These calculated values have been blurred a little, so none is exact.

When a N–Sn defect pair (N_O–Sn_Ga) in InGaZnO4 (P2/m, #10, atomically ordered alloy) is treated with approximate DFT-HSE06, the E_bind (> 0 is attractive) for neutral defects is 1.53 eV.
With exchange and correlation described by approximate DFT-HSE06, the E_bind (> 0 is attractive) for neutral defects for a C–H defect pair (C_Si–H_i) in zinc-blende Si0.5Ge0.5 (atomically ordered alloy) (remark: C_Si–H_i can rearrange into a lower defect; C_Si(0) can rearrange into a lower defect) is about 1.89 eV.
Evaluating the E_bind (> 0 is attractive) for neutral defects for an As–vacancy defect pair (As_C–V_C) in cubic diamond (C) with approximate DFT-HSE06 gives about 10.1 eV.
With approximate DFT-HSE06, the E_bind (> 0 is attractive) for neutral defects for a F–Na defect pair (F_O–Na_Zn) in B4 ZnO (remark: a level of Na_Zn may be missing) is 3.8 eV.
The approximate DFT-HSE06 prediction for the E_bind (> 0 is attractive) for neutral defects of C on N's site next to F on N's site in wurtzite GaN (P63mc) is 2.39 eV.
Using approximate DFT-HSE06, we find that the E_bind (> 0 is attractive) for neutral defects for Ga on Al's site next to a vacancy of O in θ-Al2O3 (C2/m) is 1.4 eV.
The approximate DFT-HSE06 E_bind (> 0 is attractive) for neutral defects for Cl on O's site next to F on O's site in α-Al2O3 (R-3c) is 2.10 eV.
The approximate DFT-HSE06 E_bind (> 0 is attractive) for neutral defects for Mn on Ga's site next to interstitial F in wurtzite GaN (P63mc) (remark: Mn_Ga–F_i can rearrange into a lower defect; F_i can rearrange into a lower defect) is about 1.4 eV.
The approximate DFT-HSE06 functional places the E_bind (> 0 is attractive) for neutral defects for a C–O defect pair (C_N–O_i) in β-Si3N4 at 1.84 eV.
Approximate DFT-HSE06 | a C–Sn defect pair (C_Si–Sn_Si) in Si-I | E_bind (> 0 is attractive) for neutral defects | about 0.01 eV
Note that the approximate DFT-HSE06 E_bind (> 0 is attractive) for neutral defects for a Sc–H defect pair (Sc_Hf–H_i) in ordered Hf0.5Zr0.5O2 (Pc, #7, atomically ordered alloy) is about 4.9 eV.
Approximate DFT-HSE06 puts the E_bind (> 0 is attractive) for neutral defects for an Al–H defect pair (Al_Zn–H_i) in wurtzite ZnO at about -0.61 eV.
The value we adopt for the approximate DFT-HSE06 E_bind (> 0 is attractive) for neutral defects of S on O's site next to a vacancy of Si in alpha-quartz SiO2 (P3221) is about 6.26 eV.
System: an In–Co defect pair (In_Si–Co_i) in diamond cubic Si (Fd-3m, #227); functional: approximate DFT-HSE06; E_bind (> 0 is attractive) for neutral defects: about 0.86 eV.
Next is a Ga–O defect pair (Ga_Ge–O_i) in diamond-cubic Ge, where approximate DFT-HSE06 puts the E_bind (> 0 is attractive) for neutral defects at -0.09 eV.
With exchange and correlation described by approximate DFT-HSE06, the E_bind (> 0 is attractive) for neutral defects for Sr on Hf's site next to interstitial H in HfO2 (Pca21) is about 4.80 eV.
When Se on Si's site next to interstitial F in diamond cubic Si (Fd-3m) is treated with approximate DFT-HSE06, the E_bind (> 0 is attractive) for neutral defects is about 1.9 eV.
System: a B–Ti defect pair (B_Mg–Ti_Mg) in B1 MgO (remark: B_Mg–Ti_Mg can rearrange into a lower defect); functional: approximate DFT-HSE06; E_bind (> 0 is attractive) for neutral defects: 0.33 eV.
